Estimated by a model fitted to DFT

## Ba₃MgNb₂O₉(11-20)/MgTe₂(110) stack
ML-r2SCAN+rVV10 results
W_sep: 0.8 J/m^2

## NbO(100)/CuS₂(100) stack
ML-r2SCAN+rVV10 results
W_sep: 3.8 J/m^2

## Ti₄O₅(101)/Ti₅Te₄(100) stack
ML-r2SCAN+rVV10 results
W_sep: 1.3 J/m^2

## P63/mmc Ru(10-10) on P63/mmc Cd(10-10)
ML-r2SCAN+rVV10 results
W_sep: 3.2 J/m^2

## monazite-type LaPO₄(010) with a Be(0001) overlayer
ML-r2SCAN+rVV10 results
remark: this method failed a lab check: a work of adhesion's change between two substrates
W_sep: 0.5 J/m^2

## P6/mmm YbSi2(10-11) on Pnma Sn2S3(001)
ML-r2SCAN+rVV10 results
remark: this method failed a lab check: work of separation
W_sep: 0.7 J/m^2

## Pd₃Te₂(110)/NaYS₂(0001) stack
ML-r2SCAN+rVV10 results
remark: this method failed a lab check: work of separation
W_sep: 0.6 J/m^2

## Ibam V6Si5(011) on Cmcm DyCl3(010)
ML-r2SCAN+rVV10 results
remark: this method failed a lab check: work of separation
W_sep: 0.8 J/m^2

## K₂Se(111)/SiS₂(100) stack
ML-r2SCAN+rVV10 results
W_sep: 0.2 J/m^2

## MoN(11-20)/PrN(100) stack
ML-r2SCAN+rVV10 results
remark: this method failed a lab check: work of separation
W_sep: 2.3 J/m^2